These calculated values have been blurred a little, so none is exact.

In this work, the binding energy (positive if they attract) (between neutral defects) for the Hf-Na pair (Hf_Si–Na_i) in quartz (SiO2) (P3221) at the approximate HSE06 level is about 1.11 eV.
The binding energy (positive if they attract) (between neutral defects) obtained with approximate HSE06 for the Al-O pair (Al_Ga–O_N) in wurtzite GaN (P63mc) is about 0.15 eV.
[approximate HSE06] The binding energy (positive if they attract) (between neutral defects) for the Cu-Si pair (Cu_Ga–Si_Ga) in zinc-blende GaAs is 1.04 eV.
Note on Cd on Ga's site next to interstitial Be in wurtzite GaN (P63mc): binding energy (positive if they attract) (between neutral defects) with approximate HSE06 is about 4.0 eV.
This section concerns the In-Na pair (In_Sn–Na_Sn) in romarchite (SnO), whose binding energy (positive if they attract) (between neutral defects) in approximate HSE06 is -0.2 eV.
The binding energy (positive if they attract) (between neutral defects) that approximate HSE06 assigns to the Cl-vacancy pair (Cl_Se–V_Se) in cubic ZnSe (remark: the host may rearrange around Cl_Se–v_Se(0)) is about 1.01 eV.
Within the approximate HSE06 approximation, the binding energy (positive if they attract) (between neutral defects) for the P-Ti pair (P_Si–Ti_Si) in 4H-SiC (P63mc) takes the value 0.93 eV.
Modelling F on O's site next to F on O's site in rutile GeO2 (P42/mnm) with approximate HSE06, one finds that the binding energy (positive if they attract) (between neutral defects) is about -0.72 eV.
